Every entry in this file is a machine-learned estimate of what the listed functional would return, not a calculated or measured result. Some random noise has been added.

At the ML-predicted HSE06 level, the Eb (neutral pair from neutral constituents, isolated defects minus complex) for the Zr_{C}-Niᵢ complex in diamond (C) is 1.81 eV.
Going by ML-predicted r2SCAN+rVV10, the relaxed work of adhesion for Rh(001) bonded to ZrO2(100) (polar orthorhombic hafnia type) with 7.8 H atoms per square nanometre in between (remark: this method failed a lab check: a work of adhesion's change between two substrates) should be 1.48 J/m².
For the trapping energy (energy released when the neutral cluster binds one more neutral interstitial) of the defect in germanium made by adding a single Li interstitial to a dopant-vacancy complex of composition Si4V, ML-predicted HSE06 yields 1.2 eV.
The ML-predicted HSE06 result for the binding energy (positive if they attract) (between neutral defects) of substitutional Re on the Ge site next to a Ta interstitial in zinc-blende SiGe (F-43m, #216, atomically ordered alloy) is 2.4 eV.
The ML-predicted r²SCAN result for the interfacial work of separation (both surfaces relaxed, impurity retained by the one that binds it more strongly) of delafossite-type PtCoO2(11-20) coated with W(110), with B impurities at 1.4e15 cm⁻² at the boundary (remark: not checked against measurements) is 2.92 J/m².
[ML-predicted r2SCAN+rVV10] The relaxed separation energy per unit area for the W(110)/B-terminated CuAl2-type Mo2B(001) boundary decorated with 1/4 ML of H (remark: this method has passed no lab check, and failed one on pairs that react) is about 5.2 J/m².
